tetragonal O₂AgZn₄Se₃ (P4̄m2, #115) by ML-DFT (r2SCAN) -> incompressibility 81 GPa